These calculated values have been blurred a little, so none is exact.

The approximate DFT (r2SCAN) data give the migration barrier (along [0 0 1]) for Pd interstitial migration in α-quartz silicon dioxide (charge state 0) as 0.01 eV.
We consider interfacial As-site Te in the In₀.₅Al₀.₅As/In₀.₅Ga₀.₅As(001) heterostructure (0.72×10¹⁴/cm²), for which the approximate DFT (r2SCAN) segregation energy (from the interior of In0.5Al0.5As) is -0.2 eV.
Note on a pair made of Zr replacing Si and F in an interstitial position in α-quartz silicon dioxide (remark: Zr_Si–F_i can rearrange into a lower defect; F_i can rearrange into a lower defect): binding energy (positive if they attract) (Zr_Si(0) + F_i(0) → Zr_Si–F_i(0)) with approximate PBE0 is about 0.20 eV.
We report the approximate hybrid DFT (HSE06) migration barrier (along [0 0 1]) for H interstitial migration in zircon-type ZrSiO₄ (charge state +1) as 0.40 eV.
The electron barrier from the first layer into the second that approximate HSE06 + SOC assigns to an InSb/InGaSb (87.5% In) heterostructure, (001) orientation, at the in-plane lattice constant of In₀.₈₇₅Ga₀.₁₂₅Sb is about 0.01 eV.
We report the approximate DFT (r2SCAN) binding energy (positive if they attract) (Al_Si(0) + K_i(+1) → Al_Si–K_i(+1)) for Al on Si's site next to interstitial K in α-quartz SiO2 (P3221) as 0.85 eV.
For the electron barrier for the PdCu₃(100)/Y₂Ti₂O₇(100) interface (remark: this method failed a lab check: a barrier's change between two metals on one substrate), the approximate r2SCAN+rVV10 with HSE06 band edges value is 1.50 eV.
In this work, the hole barrier from the first layer into the second for β-Al0.5Ga1.5O3/β-Al0.75Ga1.25O3 on β-Al0.5Ga1.5O3(−201) (remark: this method failed a lab check: barrier for holes) at the approximate dielectric-dependent hybrid + SOC level is 0.0 eV.
Checked the approximate hybrid DFT (HSE06) migration barrier (along [0 0 1]) for Al interstitial migration in β-silicon nitride (charge state +1) and got 0.15 eV.
Using approximate DFT (r2SCAN), we find that the energy relative to the main interface site (in place of Si, in the third atomic layer of Si) for Si₀.₅Ge₀.₅ on (001) Si with Al substitution for either Ge or Si at the interface (1.69×10¹⁴/cm²) (remark: the alloy is an ordered stand-in) is about 0.3 eV.
In the case of interfacial As-site O in the Al₀.₂₅Ga₀.₇₅As/GaAs(001) heterostructure (0.78×10¹⁴/cm²), the segregation energy (from the interior of Al0.25Ga0.75As) from approximate DFT (r2SCAN) is about 0.0 eV.
